Al₀.₄₅La₀.₃₆Nb₀.₁₉O₁.₆₉ glass; ML-r²SCAN+rVV10 (remark: a learned potential made the glass); E_form -3.39 eV/atom
crystalline TiPtC2 on amorphous ZrO2 with 2 O/nm² between them; ML-r²SCAN (remark: a learned potential made the glass; this method failed a lab check); gate electrode EWF 3.95 eV
amorphous Ge17As11Te65S7; ML-r²SCAN+D3 (remark: a learned potential made the glass); E_form 0.05 eV/atom
monoclinic La₂Co₃Cu₃ intermetallic in P2₁/m, neutral Cu-site vacancy, at the Cu-rich extreme; ML-r²SCAN; defect formation energy 0.56 eV
Mg₀.₄Ta₀.₃₁Ba₀.₂₉OxNy glass (N/(N+O) = 0.47); ML-r²SCAN with HSE06's shift (remark: a learned potential made the glass; this method failed a lab check); estimated Tauc band gap 3.34 eV
monoclinic NbAsO₃ in P2₁; ML-r²SCAN, quasi-harmonic to first order; average linear CTE at 300 K (r2SCAN) 5.6 ppm/°C
orthorhombic Ti₂Ni₅Pt intermetallic in Pbam; ML-r²SCAN; shear modulus 105 GPa
Ge₂₃S₅₅Se₂₂ glass; ML-r²SCAN+D3 (remark: a learned potential made the glass); E_form -0.15 eV/atom
Pr2CuSn4 in Pnma; ML-r²SCAN (remark: 4f levels left out); estimated VBM–CBM gap 0.00 eV
BaTi8O16 in P-1, Ti on Ba's site; ML-HSE (remark: further charges may be stable); E(0/−1) - E_VBM 1.46 eV
tetragonal Ni₂AgPdAu intermetallic in P4/mbm; ML-r²SCAN; ΔHf 0.06 eV/atom
monoclinic In₂Sb₂C₄Rh₂H₁₆Se₇ in C2/c; ML-HSE; estimated VBM–CBM gap 2.17 eV